Within ML-r2SCAN with HSE06's shift, a-Zn$_{0.53}$Si$_{0.3}$Ta$_{0.17}$O$_{1.56}$ (remark: a learned potential made the glass; this method failed a lab check) is found to have an index of refraction at 633 nm of 1.821.